Zr3Rh4Te4 [I-42m, No. 121] by ML-HSE06 => estimated band gap 1.54 eV
TaZr3Ba3LiO12 [P212121, No. 19] by ML-HSE06 => estimated band gap 4.68 eV
Hg2SnYCs3Se7 [C2, No. 5] by ML-HSE06 => estimated band gap 2.34 eV
Mg2Al3TiS8 [R-3m] by ML-HSE06 => estimated band gap 2.05 eV
Ti4Bi4RaO15 [Cc, No. 9] by ML-HSE06 => estimated band gap 3.81 eV
PtGeSe4 [C2/m] by ML-HSE06 => estimated band gap 0.98 eV
Mo6BaSe8 [R-3, No. 148] by ML-HSE06 => estimated band gap 0.00 eV
TaTiSbO6 [Cc, No. 9] by ML-HSE06 => estimated band gap 3.70 eV
AlGa2KSb2Te2 [P-421m, No. 113] by ML-HSE06 => estimated band gap 1.00 eV
Mo2La2O7 [Pmmm, No. 47] by ML-HSE06 => estimated band gap 0.70 eV
Sr2BiRuO6 [P63/mmc] by ML-HSE06 => estimated band gap 1.65 eV
IrRh5Se8 [P2, No. 3] by ML-HSE06 => estimated band gap 0.00 eV
HgBa7O8 [R32, No. 155] by ML-HSE06 => estimated band gap 2.96 eV
SmGaO3 [Pnma] by ML-HSE06 (remark: 4f levels left out) => estimated band gap 5.78 eV
Cd5(CN2)4(OH)F [P-1, No. 2] by ML-DD-r2SCANH with spin-orbit coupling => estimated band gap 4.33 eV
LaMoN3 [Pna21] by ML-HSE06 => estimated band gap 1.77 eV
Y4Ca3O9 [R3, No. 146] by ML-GW (G₀W₀@r2SCAN) => estimated band gap 6.17 eV
PaNa7O6 [R3, No. 146] by ML-HSE06 => estimated band gap 4.10 eV
ReK2S4 [P21/m, No. 11] by ML-HSE06 => estimated band gap 0.53 eV
La2Ta3O8Mo2 [Pnnm, No. 58] by ML-HSE06 => estimated band gap 1.13 eV
Cs8Zn6Co2H3F21 [Im-3m] by ML-HSE06 => estimated band gap 4.94 eV
In3CuSb2Te2 [Cmm2, No. 35] by ML-HSE06 => estimated band gap 0.58 eV
Zn3TlCs2F12 [R3m, No. 160] by ML-HSE06 => estimated band gap 0.00 eV
Cu9Bi2Sb3Rh6 [P21, No. 4] by ML-HSE06 => estimated band gap 0.00 eV
ScSiO3 [C2/m, No. 12] by ML-DD-RSH-CAM with spin-orbit coupling => estimated band gap 5.91 eV
Rh2NiV6Se5 [P-3m1, No. 164] by ML-HSE06 => estimated band gap 0.04 eV
C14H16BrNO4 [P21, No. 4] by ML-G0W0 with spin-orbit coupling => estimated band gap 5.92 eV
Na3Y2PaS6 [C2/m] by ML-HSE06 => estimated band gap 0.00 eV
Ba3In3Re3Si2O22 [P-6c2] by ML-PBE0 => estimated band gap 4.55 eV
Ce3LaCs4S8 [R-3m, No. 166] by ML-HSE06 => estimated band gap 2.81 eV
Zn2GaPN4 [P2/c] by ML-HSE06 => estimated band gap 3.58 eV
Ge2Bi2TeSe4 [P-3m1] by ML-HSE06+D3 => estimated band gap 0.75 eV